Machine-learning estimates, not calculations

{"compound": "P-3m1 SiTe2(0001) on F-43m BN(110)", "method": "estimated r2SCAN+rVV10", "remark": "this method failed a lab check: work of separation", "work of separation [J/m²]": 0.3}
{"compound": "monoclinic Te2O5(001) on rhombohedral Al2O3(01-12)", "method": "estimated r2SCAN+rVV10", "work of separation [J/m²]": 1.5}
{"compound": "I41md NbP(001) on Fm-3m HoS(100)", "method": "estimated r2SCAN+rVV10", "work of separation [J/m²]": 2.2}
{"compound": "MoSi2-type TaNi2(110) on cubic ZnS(110)", "method": "estimated r2SCAN+rVV10", "remark": "this method failed a lab check: work of separation", "work of separation [J/m²]": 2}
{"compound": "P21/m Pt6Si5(001) on P4/mmm FePt(100)", "method": "estimated r2SCAN+rVV10", "work of separation [J/m²]": 4}
{"compound": "rutile IrO2(101) on WC-type MoP(10-10)", "method": "estimated r2SCAN+rVV10", "work of separation [J/m²]": 2.7}
{"compound": "hexagonal Nb2AlC(0001) on rock-salt GdSb(100)", "method": "estimated r2SCAN+rVV10", "work of separation [J/m²]": 3.1}
{"compound": "cubic TiIr3(110) on tetragonal SnO2(110)", "method": "estimated r2SCAN+rVV10", "remark": "this method failed a lab check: work of separation", "work of separation [J/m²]": 2.1}
{"compound": "hexagonal YCu5(10-10) on marcasite-type CuSe2(010)", "method": "estimated r2SCAN+rVV10", "work of separation [J/m²]": 2.9}
{"compound": "C40 TaGe2(10-11) on orthorhombic W2C(010)", "method": "estimated r2SCAN+rVV10", "work of separation [J/m²]": 3.9}
{"compound": "hexagonal NbAu2(10-11) on cubic Ir(111)", "method": "estimated r2SCAN+rVV10", "work of separation [J/m²]": 4.4}
{"compound": "rutile IrO2(100) on hexagonal NbN(10-10)", "method": "estimated r2SCAN+rVV10", "work of separation [J/m²]": 1.5}
{"compound": "P6/mmm YGa2(11-20) on Cmce P(010)", "method": "estimated r2SCAN+rVV10", "remark": "this method failed a lab check: work of separation", "work of separation [J/m²]": 0.8}
{"compound": "cubic GaN(100) on trigonal HfS2(0001)", "method": "estimated r2SCAN+rVV10", "work of separation [J/m²]": 0.6}
{"compound": "hexagonal Nd(0001) on CsCl-type YbIn(111)", "method": "estimated r2SCAN+rVV10", "work of separation [J/m²]": 1.9}
{"compound": "B20 PdGa(110) on orthorhombic Pb3O4(100)", "method": "estimated r2SCAN+rVV10", "remark": "this method failed a lab check: work of separation", "work of separation [J/m²]": 1.5}
{"compound": "hexagonal NbAu2(10-10) on monoclinic Y2S3(10-1)", "method": "estimated r2SCAN+rVV10", "remark": "this method failed a lab check: work of separation", "work of separation [J/m²]": 1.7}
{"compound": "hexagonal Zr5Si3(10-11) on hexagonal NbAu2(10-10)", "method": "estimated r2SCAN+rVV10", "work of separation [J/m²]": 4.1}
{"compound": "Be(0001) on CoO-ended PtCoO2(01−11) (delafossite structure)", "method": "estimated r2SCAN+rVV10", "remark": "this method has passed no lab check, and failed one on pairs that react", "work of separation [J/m²]": 2.5}
{"compound": "tetragonal SrGa4(112) on fcc Pd(100)", "method": "estimated r2SCAN+rVV10", "work of separation [J/m²]": 3.5}
{"compound": "hexagonal Ru(0001) on tetragonal Ir3Si(001)", "method": "estimated r2SCAN+rVV10", "work of separation [J/m²]": 5.5}
{"compound": "orthorhombic VB(111) on hexagonal PtSb(10-10)", "method": "estimated r2SCAN+rVV10", "work of separation [J/m²]": 2.1}
{"compound": "monoclinic Ni3Sn4(001) on rhombohedral Ni3S2(10-11)", "method": "estimated r2SCAN+rVV10", "work of separation [J/m²]": 1.5}
{"compound": "α-Al(111) on rhombohedral ZnTiO3(0001)", "method": "estimated r2SCAN+rVV10", "remark": "this method failed a lab check: work of separation", "work of separation [J/m²]": 1.2}